Surrogate-model predictions (not simulated directly).

compound  space group  method  mean linear CTE at room temperature [×10⁻⁶ K⁻¹]
Pt5Bi3Zn2Ba5  P42/mcm, #132  ML-r2SCAN  15.0